Machine-learning estimates, not calculations

monoclinic HfO2 [P21/c], Ba on Hf's site next to Sr on Hf's site by ML-hybrid DFT (HSE06) -> pair binding energy (energy released on pairing) for neutral defects 1.71 eV
3C-silicon carbide, diffusion of C-site N via C vacancies, triply positive by estimated DFT (r2SCAN) -> migration barrier 4.66 eV